| compound | symmetry | method | result |
|---|---|---|---|
| BiInAl₂S₆ | C2/c | ML-r²SCAN+rVV10 | first-order pressure coefficient of the electronic gap 11 meV/GPa |
| Pt₂Si(101) [I4/mmm] on top of Co₂Si(001) [Pnma] | - | ML-r²SCAN+rVV10 | contact potential difference Φ(Pt₂Si) − Φ(Co₂Si) 0.24 eV |
| CaCoNi₃ | Cmcm | ML-r2SCAN | stiffness matrix element C13 78 GPa |
| La2Zn4FeSb3 | P-4m2 | ML-r2SCAN | interband ε_2 at 1 eV 27.6 |